Approximate values from a learned model for known or invented materials (not calculations)

We ran ML-r2SCAN+rVV10 with HSE06 band edges on Pmmn CuTe(001) on P-3m1 La2O2S(0001) (remark: this method failed a lab check) and found that its electron barrier is 3.16 eV. When Mo2Cu3Fe3 in Amm2, orthorhombic is calculated with ML-DFT (r2SCAN), the energy of formation is 0.19 eV/atom. We ran ML-DFT (r2SCAN) on amorphous HfO2 with a Tc3Al overlayer (remark: a learned potential made the glass; this method failed a lab check) and found that its effective work function is 3.95 eV. We ran ML-r2SCAN+rVV10 on the orthorhombic ScAlN2(010) [wurtzite (10-10)]/hexagonal MoS2(0001) interface (remark: this method failed a lab check) and found that its work of separation is 0.72 J/m². When a-Y0.54Si0.35Al0.11O1.675 is calculated with ML-hybrid DFT (HSE06) (remark: a learned potential made the glass), the predicted gap with tail states is 5.54 eV. When the V_{Na}^{×} defect in NaDyO2 in R-3m, rhombohedral (Na-rich chemical potentials) is calculated with ML-DFT (r2SCAN), the defect formation energy is 4.58 eV. We ran an ML model of a learned potential on amorphous Si68La32 oxide and found that its density is 3.63 g/cm³. When the (100) surface of Pd8ReSe15 in P1 is calculated with ML-RPBE, the adsorption energy of H by RPBE is 0.09 eV.